Machine-learning estimates, not calculations

formula  theory  remark  interface separation energy [J/m^2]
I4/m Ti₄O₅(001) on top of Pm3̄m RuAl(110)  ML-r2SCAN+rVV10  -  3.35
Pm3̄n W(110) on top of P3̄m1 Pr₂O₂S(0001)  ML-r2SCAN+rVV10  this method failed a lab check: work of separation  1.96
Pm3̄m RbCaF₃(100) on top of P4̄m2 InGaP₂(100) [zincblende (110)]  ML-r2SCAN+rVV10  -  0.51
I4/mcm TiSb₂(101) on top of C2/m ZnV₂O₆(101̄)  ML-r2SCAN+rVV10  this method failed a lab check: work of separation  1.1
R-3m KDyS2(10-14) on F-43m SiGe(110)  ML-r2SCAN+rVV10  -  0.76
P6/mmm YGa₂(101̄1) on top of I4/mcm Cr₅B₃(001)  ML-r2SCAN+rVV10  -  3.58
Pm3̄m Pd₃Sn(111) on top of P6₃mc MoN(112̄0)  ML-r2SCAN+rVV10  -  2.8
Pm-3m TbMg(100) on F-43m CuI(100)  ML-r2SCAN+rVV10  this method failed a lab check: work of separation  1.96